# Predictions of a model fitted to DFT for known or invented materials (not simulated directly)

We ran ML-r2SCAN on ZrHfNbN3 (P2_1/m) and found that its spin-orbit-corrected cohesive energy E_coh is 7.11 eV atom⁻¹. We ran ML-r2SCAN+rVV10 on Ag2MnMo2Te6 (C2/m) and found that its spin-orbit-corrected cohesive energy E_coh is 3.37 eV atom⁻¹. We ran ML-r2SCAN on LaScO3 (R3c) and found that its spin-orbit-corrected cohesive energy E_coh is 7.09 eV atom⁻¹. We ran ML-r2SCAN on CsNa2Tl3Ir2F12 (Fm-3m) and found that its spin-orbit-corrected cohesive energy E_coh is 3.69 eV atom⁻¹. When CuPd2Te6 (P-31m) is calculated with ML-r2SCAN+rVV10, the spin-orbit-corrected cohesive energy E_coh is 3.19 eV atom⁻¹. We ran ML-r2SCAN on La2PdAuP2 (P-6m2) and found that its spin-orbit-corrected cohesive energy E_coh is 5.07 eV atom⁻¹. When Sr2YSnO6 (P2_1/c) is calculated with ML-r2SCAN, the spin-orbit-corrected cohesive energy E_coh is 5.54 eV atom⁻¹. We ran ML-r2SCAN on Mg2Co5In (Pbam) and found that its spin-orbit-corrected cohesive energy E_coh is 3.50 eV atom⁻¹. We ran ML-r2SCAN on AlZnTe2Pd22 (C2/m) and found that its spin-orbit-corrected cohesive energy E_coh is 4.07 eV atom⁻¹. When BiMg2VO6 (P-1) is calculated with ML-r2SCAN, the spin-orbit-corrected cohesive energy E_coh is 5.12 eV atom⁻¹. When Sc2Ni9Ca (F-43m) is calculated with ML-r2SCAN, the spin-orbit-corrected cohesive energy E_coh is 4.58 eV atom⁻¹. We ran ML-r2SCAN on Ge2SnIrSe8 (P2/m) and found that its spin-orbit-corrected cohesive energy E_coh is 3.38 eV atom⁻¹.